crystal  symmetry  theory  predicted bandgap energy [eV]
monoclinic RbYb(SeO<sub>4</sub>)<sub>2</sub>  P2/c, monoclinic  ML-DFT-HSE06  4.8
monoclinic ZrV(PO<sub>4</sub>)<sub>2</sub>  C2/m, monoclinic  ML-DFT-HSE06  2.6
NiMg2ZnF8  P63mc  ML-DFT-HSE06  6.5
orthorhombic Sr<sub>2</sub>Lu<sub>2</sub>O<sub>5</sub>  Ima2, orthorhombic  ML-GW (G₀W₀@r²SCAN)  4.7
monoclinic Pb<sub>2</sub>Hf<sub>2</sub>Zr<sub>11</sub>O<sub>30</sub>  C2/m, monoclinic  ML-DFT-HSE06  3.3
monoclinic Hg<sub>2</sub>WO<sub>4</sub>  C2/c, monoclinic  ML-DD-r²SCANH with spin-orbit coupling  3.1
triclinic BGa<sub>3</sub>O<sub>6</sub>  P1, triclinic  ML-DFT-HSE06  4.8
AlInHgBr8  C2/m  ML-DFT-HSE06  3.2
monoclinic Sr<sub>8</sub>EuTiNO<sub>11</sub>  P2<sub>1</sub>, monoclinic  ML-DD-RSH-CAM with spin-orbit coupling  3.6
monoclinic Y<sub>6</sub>In<sub>11</sub>NbO<sub>28</sub>  C2, monoclinic  ML-DFT-HSE06  3.8
monoclinic Sr<sub>14</sub>Ta<sub>3</sub>Nb<sub>3</sub>O<sub>29</sub>  P2<sub>1</sub>/m, monoclinic  ML-DFT-HSE06  4.4
Ra3RuO6  C2/m  ML-GW (G₀W₀@HSE06)  1.4